Estimates, from a fitted model

# ML-estimated melting temperature T_m [kelvin]; ML-estimated Debye temperature [kelvins]
Mg0.93Sb0.07: 870, 347
Sr2GeS4: 1500, 255
V2Cd2S7: 1092, 239
SnAsSe3: 774, 181
Cs7Re2Br3Cl12: 747, 125
I2N3Cl17: 283, 142
KSn2Cl5: 562, 174
In4SiTe3: 820, 163
I4/mmm Co8Ru: 1611, 439
NaYBr4: 812, 149
K2P4O11: 898, 375
R-3m SbS: 901, 211
TbCeAl3: 1576, 304
TeF2: 588, 200
EuBr3 (europium(III) bromide): 879, 149
SmGaO3: 2025, 513
Ge0.8Sn0.2: 814, 309
CsTcO4: 816, 170
Ama2 MgCdSiSe4: 1199, 220
SnAg2S4Hg: 1104, 183
La5Ni3: 923, 155
CsNdI4: 940, 104
Gd2.99Nd0.01Ga5O12: 2042, 512
Cmmm GdRh3O6: 1773, 409
LiScF4 (lithium scandium tetrafluoride): 1102, 493
MnGa22: 506, 287
OW2: 2332, 342
P-1 Nd3CBr5: 1267, 179
Si3Sn: 1160, 411
P-1 Br4MoO: 442, 134
CaZn6GeN6: 1680, 487
P63/mmc NaCoCl3: 693, 210